Surrogate-model predictions

According to surrogate DFT-HSE06, the Fe–Mn complex (Fe_i–Mn_Mg) in periclase (magnesium monoxide) (remark: shallow levels aren't counted) has a (5+/3+) transition level above the valence band of 0.63 eV.
At the ML-DFT-HSE06 level, the Si–Se complex (Si_Hf–Se_O) in monoclinic hafnium(IV) oxide (remark: shallow levels aren't counted) shows a (6+/4+) transition level above the valence band of 0.68 eV.
According to ML-DFT-HSE06, As on N's site next to Be on Al's site in wurtzite AlN in P63mc (remark: shallow levels aren't counted) has a (0/1-) acceptor level above the valence band of 2.29 eV.
At the ML-estimated DFT-HSE06 level, the Mn–Ge complex (Mn_i–Ge_C) in diamond (carbon) (remark: shallow levels aren't counted) shows a (0/1-) acceptor level above the valence band of 4.86 eV.
According to ML-DFT-HSE06, Ba on Mo's site next to Cl on S's site in 2H-MoS2 in P63/mmc (remark: shallow levels aren't counted) has a (0/1-) acceptor level above the valence band of 0.4 eV.
According to surrogate DFT-HSE06, Ta on Zr's site next to interstitial Ni in monoclinic ZrO2 in P21/c (remark: shallow levels aren't counted) has a (2+/1+) double donor level above the valence band of 2.91 eV.
According to ML-DFT-HSE06, the Ni–Mg complex (Ni_i–Mg_Zn) in cubic zinc monosulfide (remark: shallow levels aren't counted) has a (1+/0) donor level above the valence band of 1.42 eV.
At the surrogate DFT-HSE06 level, the Ta–Ga complex (Ta_Zn–Ga_Zn) in indium gallium zinc oxide in P2/m, no. 10 (ordered alloy phase) (remark: shallow levels aren't counted) shows a (3+/2+) triple donor level above the valence band of 2.38 eV.
At the ML-estimated DFT-HSE06 level, the Ni–K complex (Ni_i–K_i) in wurtzite zinc monoxide (remark: shallow levels aren't counted) shows a (2+/1+) double donor level above the valence band of 1.78 eV.
According to surrogate DFT-HSE06, the Y–Nb complex (Y_Al–Nb_Al) in alpha-aluminum(III) oxide in R-3c, no. 167 (remark: shallow levels aren't counted) has a (1-/2-) double acceptor level above the valence band of 7.52 eV.
According to ML-estimated DFT-HSE06, the Cr–P complex (Cr_i–P_Si) in c-elemental silicon (remark: shallow levels aren't counted) has a (1+/0) donor level above the valence band of 1.11 eV.
At the ML-predicted DFT-HSE06 level, the Ti–Mo complex (Ti_Ga–Mo_Ga) in wurtzite gallium mononitride (remark: shallow levels aren't counted) shows a (4+/3+) transition level above the valence band of 0.32 eV.
At the surrogate DFT-HSE06 level, the Re–Ag complex (Re_La–Ag_Al) in rhombohedral lanthanum aluminium oxide (remark: shallow levels aren't counted) shows a (3-/4-) transition level above the valence band of 5.32 eV.
At the ML-DFT-HSE06 level, the N–Cl complex (N_i–Cl_P) in zincblende gallium monophosphide in F-43m, no. 216 (remark: shallow levels aren't counted) shows a (0/1-) acceptor level above the valence band of 1.98 eV.
At the estimated DFT-HSE06 level, the Ni–F complex (Ni_i–F_O) in rutile germanium(IV) oxide in P4_2/mnm, no. 136 (remark: shallow levels aren't counted) shows a (3+/2+) triple donor level above the valence band of 1.41 eV.
At the estimated DFT-HSE06 level, F on C's site next to vanadium (V, which isn't a vacancy) on C's site in 4H-SiC in P63mc (remark: shallow levels aren't counted) shows a (2+/1+) double donor level above the valence band of 1.55 eV.
According to ML-predicted DFT-HSE06, the K–B complex (K_Si–B_Si) in alpha-quartz silicon(IV) oxide in P3_221, no. 154 (remark: shallow levels aren't counted) has a (2+/1+) double donor level above the valence band of 0.21 eV.
According to ML-estimated DFT-HSE06, the Mg–As complex (Mg_Si–As_Hf) in hafnium(IV) silicate in I4_1/amd, no. 141 (remark: shallow levels aren't counted) has a (1-/3-) transition level above the valence band of 4.49 eV.
At the estimated DFT-HSE06 level, the N–Ag complex (N_O–Ag_Y) in C-type yttrium sesquioxide (remark: shallow levels aren't counted) shows a (4+/3+) transition level above the valence band of 0.24 eV.
At the ML-estimated DFT-HSE06 level, Se on N's site next to interstitial Fe in BN in F-43m (remark: shallow levels aren't counted) shows a (2+/1+) double donor level above the valence band of 2.96 eV.
At the ML-estimated DFT-HSE06 level, the Na–B complex (Na_Si–B_Si) in disilicon dinitride oxide in Cmc2_1, no. 36 (remark: shallow levels aren't counted) shows a (0/1-) acceptor level above the valence band of 1.57 eV.
At the ML-predicted DFT-HSE06 level, the vacancy–P complex (V_O–P_Ti) in rutile (titanium(IV) oxide) (remark: shallow levels aren't counted) shows a (3+/1+) transition level above the valence band of 2.93 eV.
According to estimated DFT-HSE06, Lu on Ga's site next to Mo on Ga's site in β-Ga2O3 in C2/m (remark: shallow levels aren't counted) has a (1+/0) donor level above the valence band of 3.13 eV.
At the surrogate DFT-HSE06 level, the Fe–vacancy complex (Fe_i–V_As) in cubic boron monoarsenide in F-43m, no. 216 (remark: shallow levels aren't counted) shows a (0/1-) acceptor level above the valence band of 1.41 eV.
According to surrogate DFT-HSE06, the Na–Si complex (Na_i–Si_O) in cassiterite (tin(IV) oxide) (remark: shallow levels aren't counted) has a (7+/5+) transition level above the valence band of 0.86 eV.
According to surrogate DFT-HSE06, the vacancy–Be complex (V_In–Be_In) in cubic diindium trioxide (remark: shallow levels aren't counted) has a (1+/0) donor level above the valence band of 1.1 eV.
According to estimated DFT-HSE06, Ag on Be's site next to interstitial H in wurtzite BeO in P63mc (remark: shallow levels aren't counted) has a (1+/0) donor level above the valence band of 1.62 eV.
At the ML-DFT-HSE06 level, the Te–C complex (Te_i–C_Te) in zinc telluride in F-43m, no. 216 (remark: shallow levels aren't counted) shows a (1+/0) donor level above the valence band of 0.04 eV.
According to ML-estimated DFT-HSE06, the C–B complex (C_Sr–B_Sr) in tetragonal strontium titanium trioxide (remark: shallow levels aren't counted) has a (4+/3+) transition level above the valence band of 0.38 eV.
At the surrogate DFT-HSE06 level, the vacancy–Ca complex (V_Zr–Ca_Zr) in hafnium zirconate in Pc, no. 7 (ordered alloy phase) (remark: shallow levels aren't counted) shows a (3-/4-) transition level above the valence band of 2.04 eV.
According to ML-DFT-HSE06, the Na–F complex (Na_Ga–F_As) in zincblende gallium monoarsenide (remark: shallow levels aren't counted) has a (0/2-) transition level above the valence band of 1.22 eV.
At the ML-predicted DFT-HSE06 level, Be on Ga's site next to Na on Ga's site in CuAu-I ordered InGaAs2 in P-4m2 (an ordered alloy) (remark: shallow levels aren't counted) shows a (1-/2-) double acceptor level above the valence band of 0.35 eV.